amorphous In44Ga35Zn21 oxide
functional: ML-r2SCAN
remark: a learned potential made the glass
DC dielectric constant: 14.1

amorphous P8Si7Te66S19
functional: ML-r2SCAN with HSE06's shift
remark: a learned potential made the glass; this method failed a lab check
estimated Eg (Tauc): 0.64 eV

V₃Pt contact to diamond(110)
functional: ML-r2SCAN with HSE06 band edges
remark: this method failed a lab check
n-type Schottky barrier height: 4.19 eV

O9 Pb3 Ti1 Zr2(101̄) in Cm, #8, from the bulk band edges
functional: ML-HSE06
ionization potential (IP): 5.84 eV

As2 Cs2 K1 Y1 in Ibam, #72
functional: ML-HSEsol
electronic dielectric constant: 5.31

Ge7RuO16 in P1, (111) surface
functional: ML-r2SCAN
specific surface energy: 0.84 J/m²

amorphous Ga19Ge13S52Se16
functional: ML-r2SCAN+rVV10
remark: a learned potential made the glass
formation energy per atom: -0.39 eV/atom

Au5 B1 O6 V4 in R3̄, #148
functional: ML-r2SCAN
K0: 150 GPa

C1 Cu1 Ti1 Y1(101̄1) in P6₃mc, #186
functional: ML-r2SCAN
specific surface energy: 1.54 J/m²

Al4 Bi1 Pd5 Zr2 in P4/mmm, #123
functional: ML-r2SCAN
estimated Eg: 0.00 eV

amorphous Sr oxynitride with 63% N
functional: ML-r2SCAN
remark: a learned potential made the glass
DC dielectric constant: 15.8

amorphous Fe–Mo–B alloy (59 at.% Fe, 10 at.% Mo and 31 at.% B)
functional: ML-r2SCAN
remark: a learned potential made the glass; the modulus is about 15% above a fully relaxed glass's
modulus of elasticity in tension: 205 GPa

orthorhombic Hf₃AlN(001)/tetragonal AgLaOS(001) interface, coincidence cell 2
functional: ML-r2SCAN+rVV10 with HSE06 band edges
remark: this method failed a lab check
n-type Schottky barrier height: 0.58 eV

ordered Sn₀.₅Ge₀.₅N in I4̄2d, #122
functional: ML-r2SCAN
remark: without LO-TO splitting
highest-frequency Γ mode without LO–TO splitting: 737 cm⁻¹

monolayer BiOCl/Al(110) interface
functional: ML-r2SCAN+rVV10 with HSE06 band edges
remark: this method failed a lab check
n-type Schottky barrier height: -0.41 eV

Fe1 Ge1 Li1 O4 in Pc, #7
functional: ML-r2SCAN+U
CBM effective mass: 28 m₀

PtSi2O6 in P-3
functional: ML-r2SCAN
estimated Eg: 2.53 eV

a-ZrTaTiOx (Zr:Ta:Ti = 40:32:28)
functional: ML-r2SCAN with HSE06's shift
remark: a learned potential made the glass; this method failed a lab check
estimated Eg (Tauc): 4.38 eV

Cs1 Np3 O9 in P6/mmm, #191
functional: ML-r2SCAN
E_f: -2.96 eV/atom

Ca1 Hf1 Ni1 Si2 in C2/m, #12
functional: ML-r2SCAN
estimated Eg: 0.00 eV

C₁₄H₁₅FOS in Pc, #7
functional: ML-r2SCAN+rVV10
CBM effective mass: 5.4 m₀

B2 Be1 P2 V4(010) in Cmce, #64
functional: ML-r2SCAN
specific surface energy: 1.62 J/m²

At1 Fr1 Li1 Po1 Tl1 in P1̄, #2
functional: ML-r2SCAN+rVV10
estimated Eg: 1.41 eV

Bi in Cu at 750 K
functional: ML-r2SCAN
ΔG_seg at grain boundaries: -1.02 eV